# Output of a DFT surrogate for materials that may not exist (not calculations)

Sb3NS3 (space group P63/m)
functional: ML-GW (G0W0 from r2SCAN)
predicted energy band gap: 1.19 eV